Surrogate-model predictions

At the ML-r2SCAN+rVV10 level, trigonal Co₂AlSi₂(0001)/cubic NiAl(111) shows a work of separation of 4.6 J/m².
According to ML-r2SCAN+rVV10, CrSi2-type TaGe₂(101̄1)/CuAu-I-type MnPt(110) has a work of separation of 3 J/m².
According to ML-r2SCAN+rVV10, MgCu2-type NdPt₂(110)/rhombohedral NaInS₂(101̄4) (remark: this method failed a lab check: work of separation) has a work of separation of 1.5 J/m².
According to ML-r2SCAN+rVV10, hexagonal Nb₂GaC(0001)/cubic ZnGa₂O₄(111) (remark: this method failed a lab check: work of separation) has a work of separation of 2.9 J/m².
At the ML-r2SCAN+rVV10 level, the Pb(111)–W₂B(101) interface (remark: this method has passed no lab check, and failed one on pairs that react) shows a work of separation of 2.3 J/m².
According to ML-r2SCAN+rVV10, P-6m2 TaN(10-10) on I4/m Ba2CaWO6(112) (remark: this method failed a lab check: work of separation) has a work of separation of 1.5 J/m².
According to ML-r2SCAN+rVV10, orthorhombic KO(010)/monoclinic HgCdO₂(100) has a work of separation of 0.7 J/m².
At the ML-r2SCAN+rVV10 level, γ-Ni(111)/trigonal SrMg₂As₂(0001) (remark: this method failed a lab check: work of separation) shows a work of separation of 1.7 J/m².
According to ML-r2SCAN+rVV10, cubic AuZn(110)/face-centered cubic Rh(110) has a work of separation of 3.9 J/m².
At the ML-r2SCAN+rVV10 level, cubic HfRu(111)/CuAu-I-type MnPt(001) shows a work of separation of 4.1 J/m².
According to ML-r2SCAN+rVV10, tetragonal Ta₂Ni(110)/cubic CsAu(100) (remark: this method failed a lab check: work of separation) has a work of separation of 1.9 J/m².
According to ML-r2SCAN+rVV10, R-3m HgIn(01-12) on R-3m KPrO2(10-14) (remark: this method failed a lab check: work of separation) has a work of separation of 0.6 J/m².
According to ML-r2SCAN+rVV10, cubic ZrN(100)/orthorhombic MgB₄(101) (remark: this method failed a lab check: work of separation) has a work of separation of 2.2 J/m².
According to ML-r2SCAN+rVV10, P63/mmc Pm(0001) on Fm-3m La(111) has a work of separation of 1.9 J/m².
At the ML-r2SCAN+rVV10 level, Fm-3m LaTe(100) on P63/mmc Ru(0001) shows a work of separation of 2.3 J/m².
At the ML-r2SCAN+rVV10 level, tetragonal NbAs(001)/hexagonal PtSb(101̄1) shows a work of separation of 3.7 J/m².
According to ML-r2SCAN+rVV10, cubic Mo₃Ga(111)/hexagonal Tm(0001) has a work of separation of 3.8 J/m².
According to ML-r2SCAN+rVV10, Immm Ti3B4(001) on P4132 Ta3Al2C(100) has a work of separation of 4.5 J/m².
According to ML-r2SCAN+rVV10, cubic ZrIr₃(100)/orthorhombic Bi₂SiO₅(100) (remark: this method failed a lab check: work of separation) has a work of separation of 3.1 J/m².
At the ML-r2SCAN+rVV10 level, tetragonal CsAgO(101)/cubic ScPtSb(110) shows a work of separation of 0.9 J/m².
According to ML-r2SCAN+rVV10, P-3m1 MgI2(0001) on F-43m BeTe(111)B has a work of separation of 0.2 J/m².
According to ML-r2SCAN+rVV10, tetragonal Hf₃Te₂(001)/rhombohedral RbSmO₂(0001) (remark: this method failed a lab check: work of separation) has a work of separation of 0.2 J/m².
According to ML-r2SCAN+rVV10, Im-3m Ir3Ge7(110) on F-43m ScPtSb(110) (remark: this method failed a lab check: work of separation) has a work of separation of 2.1 J/m².
According to ML-r2SCAN+rVV10, orthorhombic perovskite KNbO₃(100)/cubic Cu₃TaSe₄(100) has a work of separation of 0.6 J/m².
At the ML-r2SCAN+rVV10 level, tetragonal Sn(110)/TiO₂(100) [P4₂/mnm] (remark: this method failed a lab check: work of separation) shows a work of separation of 0.5 J/m².
According to ML-r2SCAN+rVV10, cubic Ni₃Ge(100)/orthorhombic BaZnF₄(010) (remark: this method failed a lab check: work of separation) has a work of separation of 0.6 J/m².
At the ML-r2SCAN+rVV10 level, Chevrel-phase Mo₃Te₄(101̄1)/β-Co(100) shows a work of separation of 1.7 J/m².
At the ML-r2SCAN+rVV10 level, tetragonal Sn(100)/PuBr3-type DyCl₃(010) (remark: this method failed a lab check: work of separation) shows a work of separation of 0.3 J/m².
According to ML-r2SCAN+rVV10, Pm-3m CoAl(100) on P-3m1 La2O2S(01-11) (remark: this method failed a lab check: work of separation) has a work of separation of 2.2 J/m².
According to ML-r2SCAN+rVV10, the Au(001)–AlN(101̄0) interface (remark: this method failed its lab check) has a work of separation of 1.9 J/m².
According to ML-r2SCAN+rVV10, tetragonal Hf₂Si(101)/tetragonal Sn(110) has a work of separation of 2.6 J/m².
According to ML-r2SCAN+rVV10, V(110) on Li3PO4(010) (lithiophosphate structure) (remark: this method failed a lab check: a work of adhesion's change between two substrates) has a work of separation of 1 J/m².